Machine-learning estimates for known or invented materials.

Crystal & Space group & Method & Debye temperature [K] \\
\hline
Cr2O7Y2 & I4_1/a, #88 & ML-r2SCAN+U & 653 \\